Machine-learning estimates.

[ML-HSE06 with spin–orbit coupling] Si0.8125Ge0.1875/GaAs0.375Sb0.625, strained to AlP0.75Sb0.25 (001) (remark: this method failed a lab check): hole barrier from the first layer into the second = -0.74 eV
[ML-HSE06 with spin–orbit coupling] Al0.875Ga0.125Sb/AlAs0.25Sb0.75 on GaSb(110) (remark: this method failed a lab check): hole barrier from the first layer into the second = 0.18 eV
[ML-HSE06 with spin–orbit coupling] In0.25Ga0.75N/In0.1875Al0.8125N, strained to In0.375Al0.5Ga0.125N (10−10) (remark: this method failed a lab check): hole barrier from the first layer into the second = 0.43 eV
[ML-HSE06 with spin–orbit coupling] Ge/In0.125Ga0.875As, strained to Si0.5Ge0.5 (001) (remark: this method failed a lab check): hole barrier from the first layer into the second = 0.51 eV
[ML-HSE06 with spin–orbit coupling] GaAs/In0.5Al0.25Ga0.25As0.25P0.75, strained to Si0.75Ge0.25 (001) (remark: this method failed a lab check): hole barrier from the first layer into the second = 0.42 eV
[ML-HSE06 with spin–orbit coupling] Al0.0625Ga0.9375Sb/In0.1875Ga0.8125As, strained to In0.875Ga0.125As (001) (remark: this method failed a lab check): hole barrier from the first layer into the second = 0.40 eV
[ML-HSE06 with spin–orbit coupling] Zn0.3125Cd0.6875Se/In0.5Al0.5As, strained to AlAs (001) (remark: this method failed a lab check): hole barrier from the first layer into the second = -0.59 eV
[ML-HSE06 with spin–orbit coupling] In0.3125Ga0.6875As/AlAs on Zn0.625Cd0.375Se(001) (remark: this method failed a lab check): hole barrier from the first layer into the second = 0.51 eV
[ML-HSE06 with spin–orbit coupling] In0.9375Ga0.0625As/Cd0.125Mg0.875Se, strained to Zn0.125Mg0.875Se (110) (remark: this method failed a lab check): hole barrier from the first layer into the second = 1.81 eV
[ML-HSE06 with spin–orbit coupling] InN/Al0.5Ga0.5N, strained to GaN (0001) (remark: this method failed a lab check): hole barrier from the first layer into the second = 1.13 eV
[ML-HSE06 with spin–orbit coupling] In0.375Al0.625P/GaAs0.875P0.125, strained to AlP0.875Sb0.125 (001) (remark: this method failed a lab check): hole barrier from the first layer into the second = -0.80 eV
[ML-HSE06 with spin–orbit coupling] In0.8125Ga0.1875As/In0.75Al0.25As0.25P0.75, strained to Ge (110) (remark: this method failed a lab check): hole barrier from the first layer into the second = 0.62 eV
[ML-HSE06 with spin–orbit coupling] In0.3125Ga0.6875As/AlAs0.25P0.75 on GaAs(001) (remark: this method failed a lab check): hole barrier from the first layer into the second = 0.94 eV
[ML-HSE06 with spin–orbit coupling] In0.0625Al0.9375N/Al0.3125Ga0.6875N on GaN(0001) (remark: this method failed a lab check): hole barrier from the first layer into the second = -0.31 eV
[ML-HSE06 with spin–orbit coupling] Al0.1875Ga0.8125As0.75P0.25/MgS0.875Te0.125 on ZnSe(001) (remark: this method failed a lab check): hole barrier from the first layer into the second = 1.46 eV
[ML-HSE06 with spin–orbit coupling] In0.375Ga0.625P/Al0.6875Ga0.3125P, strained to GaAs (001) (remark: this method failed a lab check): hole barrier from the first layer into the second = 0.26 eV
[ML-HSE06 with spin–orbit coupling] GaAs/In0.375Al0.5625Ga0.0625As, strained to GaAs (001) (remark: this method failed a lab check): hole barrier from the first layer into the second = 0.17 eV
[ML-HSE06 with spin–orbit coupling] Ge/In0.125Al0.875As0.0625P0.9375, strained to Al0.625Ga0.375As (001) (remark: this method failed a lab check): hole barrier from the first layer into the second = 1.42 eV
[ML-HSE06 with spin–orbit coupling] In0.125Al0.625Ga0.25N/Al0.875Ga0.125N, strained to Al0.1875Ga0.8125N (0001) (remark: this method failed a lab check): hole barrier from the first layer into the second = 0.24 eV
[ML-HSE06 with spin–orbit coupling] In0.5Ga0.5As/GaAs, strained to GaAs (001) (remark: this method failed a lab check): hole barrier from the first layer into the second = 0.19 eV
[ML-HSE06 with spin–orbit coupling] Si0.875Sn0.125/Si0.125Ge0.875 on Si0.71875Ge0.28125(001) (remark: this method failed a lab check): hole barrier from the first layer into the second = -0.42 eV
[ML-HSE06 with spin–orbit coupling] GaP0.1875Sb0.8125/In0.75Al0.1875Ga0.0625As0.75Sb0.25, strained to GaAs (001) (remark: this method failed a lab check): hole barrier from the first layer into the second = 0.35 eV
[ML-HSE06 with spin–orbit coupling] Zn0.0625Cd0.5625Mg0.375Te/Cd0.6875Mg0.3125Te, strained to Zn0.125Cd0.875Te (001) (remark: this method failed a lab check): hole barrier from the first layer into the second = -0.04 eV
[ML-HSE06 with spin–orbit coupling] CdSe/In0.4375Al0.5625As0.75Sb0.25, strained to AlAs0.25Sb0.75 (001) (remark: this method failed a lab check): hole barrier from the first layer into the second = -0.85 eV
[ML-HSE06 with spin–orbit coupling] In0.375Ga0.625P/CdS, strained to GaAs (001) (remark: this method failed a lab check): hole barrier from the first layer into the second = 0.88 eV
[ML-HSE06 with spin–orbit coupling] ZnTe/Hg0.1875Cd0.8125Se on InP(001) (remark: this method failed a lab check): hole barrier from the first layer into the second = 0.73 eV
[ML-HSE06 with spin–orbit coupling] GaAs/Zn0.875Mg0.125S0.0625Se0.9375 on In0.1875Al0.8125As(110) (remark: this method failed a lab check): hole barrier from the first layer into the second = 1.11 eV
[ML-HSE06 with spin–orbit coupling] Hg0.6875Zn0.3125Te/Hg0.125Cd0.875S0.125Te0.875 on Zn0.0625Mg0.9375Te(001) (remark: this method failed a lab check): hole barrier from the first layer into the second = 0.31 eV
[ML-HSE06 with spin–orbit coupling] In0.625Al0.1875Ga0.1875As/In0.5Ga0.5P, strained to In0.375Al0.625As (001) (remark: this method failed a lab check): hole barrier from the first layer into the second = 0.30 eV
[ML-HSE06 with spin–orbit coupling] Cd0.0625Mg0.9375Se/AlAs0.5625Sb0.4375, strained to InP (110) (remark: this method failed a lab check): hole barrier from the first layer into the second = -1.96 eV
[ML-HSE06 with spin–orbit coupling] Si0.3125Ge0.6875/Zn0.875Mg0.125Se0.75Te0.25, strained to Si0.5Ge0.5 (001) (remark: this method failed a lab check): hole barrier from the first layer into the second = 0.83 eV
[ML-HSE06 with spin–orbit coupling] In0.0625Al0.1875Ga0.75As/In0.4375Al0.5625As0.5P0.5, strained to AlAs0.25Sb0.75 (001) (remark: this method failed a lab check): hole barrier from the first layer into the second = 0.44 eV